This document contains no calculations or measurements, only machine-learned estimates of what each named method would give. Some random noise has been added.

Note that the estimated HSE06 E_bind for neutral pair from neutral constituents (positive if bound) for Al on Ge's site next to interstitial Hf in zinc-blende SiGe (F-43m, an ordered alloy) is 1.2 eV.
We report the estimated HSE06 binding energy (positive if they attract) (between neutral defects) for an Au interstitial next to a vanadium interstitial in diamond-cubic Ge as 1.29 eV.
Q: What is the estimated HSE06 complex binding energy (energy released on pairing) for neutral defects for the platinum-titanium pair (Pt_i–Ti_Ge) in Ge (germanium)? A: about 1.8 eV.
With the estimated HSE06 functional, the pair binding energy (neutral defects, isolated defects minus complex) for the Ni–N complex (Ni_{i}–N_{Si}) in diamond cubic silicon works out to about 1.1 eV.
According to estimated HSE06, the complex binding energy (> 0 is attractive) for neutral pair from neutral constituents for W_Si–Znᵢ in Si equals 1.6 eV.
Method: estimated HSE06; property: E<sub>bind</sub> for neutral defects (positive means attraction); structure: a complex of platinum on the germanium site and oxygen on the silicon site in zinc-blende SiGe (F-43m, #216, ordered arrangement of the alloy atoms); value: 1.53 eV.
The attachment energy (one extra neutral interstitial joining a neutral cluster, positive if bound) that estimated HSE06 assigns to the complex formed when Mo at an interstitial site joins a single BeV defect in germanium is 3.0 eV.
For Au at an interstitial site bound to the dopant-decorated vacancy S4V in elemental silicon-I (remark: all defects neutral), estimated HSE06 gives the stepwise interstitial binding energy as 1.78 eV.
If estimated HSE06 is used for interstitial Fe held at a cluster of one N substituted next to a vacancy in diamond cubic Si (Fd-3m), the resulting incremental binding energy (separate cluster and interstitial minus the combined complex, all neutral) is 3.2 eV.
If you need the pairing energy (neutral pair from neutral constituents, positive means attraction) for S on Ge's site next to interstitial Ru in zinc-blende SiGe (F-43m, an ordered alloy), estimated HSE06 gives about 1.81 eV.
Checked the estimated HSE06 binding energy Eb (neutral defects, positive if bound) for Bi on Si's site next to interstitial Zn in diamond cubic Si (Fd-3m) and got 0.16 eV.
Estimated HSE06 pairing energy (neutral defects, isolated defects minus complex) for a substitutional Co atom paired with a substitutional Nb atom (Co_Si–Nb_Si) in silicon-I: 2.36 eV.
Next is the Hf$_{Si}$–Li$_{i}$ complex in zinc-blende Si$_{0.5}$Ge$_{0.5}$ (F$\bar{4}$3m, chemically ordered alloy), where estimated HSE06 puts the pairing energy (neutral pair from neutral constituents, energy released on pairing) at 0.8 eV.
System: the Na_i-Hf_i complex in zinc-blende Si0.5Ge0.5 (chemically ordered alloy); functional: estimated HSE06; pair binding energy (neutral pair from neutral constituents, positive if bound): about 0.9 eV.
Estimated binding energy of the complex (neutral pair from neutral constituents, > 0 is attractive) for Zr_Si–Ti_Si in Si (estimated HSE06): 2.48 eV.
